Neither calculated nor measured, every value below is a machine-learned model's estimate of what the named method would find. Some random noise has been added.

ML-estimated r2SCAN puts the bulk-to-interface transfer energy (dopant energy at the best interface site minus that in the semiconductor) for the Mg (hcp)/SiGe(110) heterointerface hosting an extra niobium atom between lattice sites (remark: an idealized interface) at -1.00 eV.
What does ML-estimated r2SCAN give for the best-site segregation energy of the Pt_i defect at the interface of Ge(100) with an overlayer of NiGa (CsCl type) (remark: an idealized interface)? -2.4 eV.
The relaxed adhesion energy (work per area to split the interface, minimized over which surface keeps the impurity) for the Pb(111)/Zr-terminated Zr2SnC(0001) (211 MAX type) junction incorporating titanium at 0.43 monolayer coverage (remark: this method has passed no lab check, and failed one on pairs that react), according to ML-estimated r2SCAN+rVV10, is about 2.9 J/m^2.
The work of separation (relaxed separated slabs minus the joined interface, per unit area, with the impurity on its preferred side) that ML-estimated r2SCAN assigns to the Sb(0001)/LaGaO3(120) (orthorhombic perovskite type) boundary decorated with a sheet density of 1.1e15 aluminum atoms per cm² (remark: not checked against measurements) is 0.82 J/m^2.
Turning to the Bi(0001)-on-Ta2C(01-12) (anti-CdI2 type) interface carrying sulfur at 2.25 monolayer coverage (remark: this method has passed no lab check, and failed one on pairs that react), the ML-estimated r2SCAN+rVV10 work of adhesion (energy per area to part the interface into relaxed surfaces, leaving the impurity where the energy is lower) amounts to 0.3 J/m^2.
The ML-estimated r2SCAN data give the relaxed adhesion energy (work per area to split the interface, minimized over which surface keeps the impurity) for Bi(0001) on BaO-terminated BaTiO3(001) (cubic perovskite type) with fluorine at 1.83 monolayer coverage where the two meet (remark: not checked against measurements) as about 0.73 J/m^2.
As for the antimony-nitrogen pair (Sb_Ge–N_i) in zinc blende Si0.5Ge0.5 (compositionally ordered alloy), the binding energy Eb (energy cost of separating the pair) for neutral defects with ML-estimated HSE06 comes out at about 0.8 eV.
The ML-estimated r2SCAN value of the relaxed work of separation for the Cd(0001)/RhSi(001) (FeSi type) boundary decorated with 9.2 fluorine atoms per square nanometre (remark: not checked against measurements) is 0.4 J/m^2.
Result for the Zn(0001)-on-LaScO3(100) (orthorhombic perovskite type) interface carrying 2.2 atoms of sulfur per square nanometre (remark: not checked against measurements), ML-estimated r2SCAN level, work of separation after relaxation: 0.78 J/m^2.
ML-estimated HSE06 interstitial detachment energy (cost of moving the added interstitial far from the cluster, all species neutral) for the Li_i defect trapped by a vacancy with two Mg on neighbouring lattice sites in diamond-cubic Ge (Fd-3m): about 1.31 eV.
Using ML-estimated HSE06, we find that the pair binding energy for neutral defects (energy cost of separating the pair) for a vanadium-for-aluminum substitution next to a silicon-for-aluminum substitution in alpha-Al₂O₃ is 1.16 eV.
If you need the binding energy of the added interstitial for one tantalum atom in an interstitial position trapped by a cluster of four S substituted next to a vacancy in elemental silicon-I (remark: all defects neutral), ML-estimated HSE06 gives 1.0 eV.
When the interface between Al(001) and TiO2(110) (rutile structure) containing 12.5 atoms/nm² of oxygen (remark: this method failed a lab check: a work of adhesion's change between two substrates) is treated with ML-estimated r2SCAN+rVV10, the relaxed separation work (lower of the values for leaving the impurity on the film or on the substrate) is 2.8 J/m^2.
For the interface between Ru(0001) and O-terminated PdCoO2(0001) (delafossite type) containing chlorine at a coverage of 0.43 ML (remark: this method has passed no lab check, and failed one on pairs that react), the ML-estimated r2SCAN+rVV10 work of separation (relaxed separated slabs minus the joined interface, per unit area, with the impurity on its preferred side) is about 0.45 J/m^2.
ML-estimated r2SCAN puts the relaxed work of separation for Pt(001) on Li-terminated LiAlO2(101) (γ-LiAlO2 type) with 0.44 ML of phosphorus where the two meet (remark: not checked against measurements) at 0.8 J/m^2.
The ML-estimated HSE06 data give the neutral complex binding energy for the S monovacancy directly beside one phosphorus atom in place of a host W atom in 1L-WS2 as 1.8 eV.
Using ML-estimated HSE06, we find that the E_b for neutral pair from neutral constituents (positive if bound) for the Zr-N pair (Zrᵢ–Nᵢ) in α-germanium is 2.92 eV.
Note that the ML-estimated r2SCAN+rVV10 separation energy per unit area (after relaxation, impurity kept on the side that minimizes the energy) for the Ru(0001)-on-MoO2(010) (tugarinovite type) interface carrying carbon impurities at 9.9e14 cm⁻² (remark: this method has passed no lab check, and failed one on pairs that react) is 2.7 J/m^2.
